The (110) surface of Ga2SbP (I-42d) was studied in ML-r²SCAN, where its ionization potential (IP) equals 5.08 eV.

Within ML-r2SCAN+U+rVV10, trigonal Rb3AmV2O8(0001) surface (P-3m1) is found to have an ionization potential (IP) of 4.01 eV.

Within ML-r2SCAN+rVV10, orthorhombic SrMgO2(010) surface (Pmmn) is found to have an ionization potential (IP) of 4.04 eV.

Within ML-r²SCAN, orthorhombic ZnBe3Te4(101) surface (Pmn21) is found to have an ionization potential (IP) of 5.52 eV.

The (10-1) surface plane of monoclinic strontium yttrium tantalate (Sr2YTaO6) (P21/m) was studied in ML-r²SCAN, where its ionization potential (IP) equals 4.85 eV.

monoclinic Sr2PdTcO6(11-2) surface (P21/c) was studied in ML-r²SCAN, where its ionization potential (IP) equals 5.12 eV.

Within ML-r2SCAN+rVV10, orthorhombic K2ZnSiSe4(103) surface (Fddd) is found to have an ionization potential (IP) of 4.82 eV.

Within ML-r²SCAN, the (010) surface of LiCu3BeGe2SeS6 (Cc) is found to have an ionization potential (IP) of 5.31 eV.

Within ML-r2SCAN+rVV10, monoclinic Fe2Si2O7(102) surface (P21/m) is found to have an ionization potential (IP) of 7.22 eV.

The (001) surface plane of triclinic Hf6O12(O2) (P-1) was studied in ML-r2SCAN+rVV10, where its ionization potential (IP) equals 7.13 eV.

rhombohedral BaMgS2(10-110) surface (R-3m) was studied in ML-r²SCAN, where its ionization potential (IP) equals 4.51 eV.

cubic BaSrAlNbO6(110) surface (F-43m) was studied in ML-r²SCAN, where its ionization potential (IP) equals 6.21 eV.

trigonal MgP2O6N2H6(01-11) surface (P-3) was studied in ML-r2SCAN+rVV10, where its ionization potential (IP) equals 6.71 eV.

tetragonal Tl2CdGeSe4(102) surface (I-42m) was studied in ML-r2SCAN+rVV10, where its ionization potential (IP) equals 5.01 eV.

orthorhombic Bi6CrO12(101) surface (Pmmm) was studied in ML-r²SCAN, where its ionization potential (IP) equals 5.29 eV.

monoclinic Bi4GeS7(010) surface (Pc) was studied in ML-r2SCAN+rVV10, where its ionization potential (IP) equals 5.39 eV.

The (0001) surface of Cs2MgO2 (P-3m1) was studied in ML-r2SCAN+U, where its ionization potential (IP) equals 1.90 eV.

monoclinic C7H5ONS(100) surface (P21) was studied in ML-r²SCAN, where its ionization potential (IP) equals 5.33 eV.

Within ML-r²SCAN, orthorhombic ThHfZrN4(130) surface (Cmc21) is found to have an ionization potential (IP) of 3.37 eV.

Within ML-r²SCAN, the (10-10) surface plane of trigonal gadolinium orthovanadate (GdVO4) (P31m) is found to have an ionization potential (IP) of 7.43 eV.

cubic MgSc2ON2(110) surface (P-43n) was studied in ML-r²SCAN, where its ionization potential (IP) equals 3.92 eV.

monoclinic Rb3Sr2US6(20-1) surface (C2/m) was studied in ML-r2SCAN+rVV10, where its ionization potential (IP) equals 3.18 eV.

Within ML-r²SCAN, orthorhombic Mg3B2N4(211) surface (Ibam) is found to have an ionization potential (IP) of 4.39 eV.

Within ML-r²SCAN, monoclinic Nd2Ti2SiO9(111) surface (Pc) (remark: 4f levels left out) is found to have an ionization potential (IP) of 6.56 eV.